Estimated by a model fitted to DFT

ML-predicted hybrid DFT (HSE06) predicts that the Zn–vacancy complex (ZnAl–VAl) in theta-Al$_2$O$_3$ has a pair binding energy (positive means attraction) for neutral defects of 0.45 eV.
estimated hybrid DFT (HSE06) gives the Al–F complex (AlSi–FSi) in 3C-CSi in F$\bar{4}$3m a pair binding energy (positive means attraction) for Al$_\text{Si}$′ + F$_\text{Si}^{×}$ → (Al$_\text{Si}$-F$_\text{Si}$)′ of 0.57 eV.